Estimates from a network trained on simulations for known or invented materials

ML-r2SCAN run on Ru in Co at 500 K finished: ΔG_seg (bulk → GB) = -0.2 eV
ML-r2SCAN+rVV10 run on amorphous Zr47N30H23 (at.%, density 2.915 g/cm³) (remark: a learned potential made the glass) finished: energy of formation ΔEf = -1.0 eV/atom
ML-r2SCAN+U run on SrNiSnO4 (space group P4122) finished: formation energy from the elements = -2.1 eV/atom
ML-r2SCAN run on Ba2 Ir1 O6 Si1 (space group Amm2, #38), (1 0 0) facet, from the bulk band edges finished: IP = 3.5 eV